Estimates, from a fitted model

For each compound: ML-estimated ionisation potential [electron-volts]; ML-estimated heat of formation [eV/atom]; ML-estimated θ_D [kelvins]
SbH3 is 6.36, 0.28, 150
Fe0.7125Sc0.2375O (Fm-3m) is 4.16, -2.1, 470
HgCd$_3$Mg$_{12}$Te$_{16}$ is 6.26, -0.9, 180
Bi6TeHBrO10 is 6.20, -1.2, 200
FeRbS$_3$F$_{22}$ is 9.87, -2.1, 190
Mg$_{0.4}$Sn$_{1.6}$N$_2$ is 4.98, -0.18, 440
Lu$_2$Si$_3$N$_6$ is 5.54, -1.6, 570
K$_2$RbAs is 2.02, -0.46, 180
Na4SbS4F3 is 5.44, -1.6, 270
Sn$_{0.92}$Pt$_{0.08}$Br$_4$ is 7.46, -0.71, 110
Bi$_4$Sc$_2$Se$_9$ is 6.04, -0.8, 190
monoclinic GaK$_3$As$_2$ (P2$_1$/c) is 2.77, -0.59, 200
OH$_6$NCoI$_3$ is 5.62, -0.56, 180
AsPtS3 is 6.29, -0.31, 200
HgIn$_4$Sb$_4$Se is 5.10, -0.19, 180
CsK2N is 2.16, 0.08, 130
orthorhombic InBa$_3$P$_3$ (Pnma) is 3.37, -1.1, 230
ReCs$_2$I$_6$ is 5.60, -0.9, 96
Sn$_3$P$_4$ is 5.11, -0.15, 290
In0.1Ga0.9Sb is 4.85, -0.20, 260
Li$_3$SrTePS$_4$ is 6.18, -1.3, 280
BiAlSe$_2$ is 5.35, -0.70, 180
Sr$_3$S$_2$Te is 5.09, -2.3, 270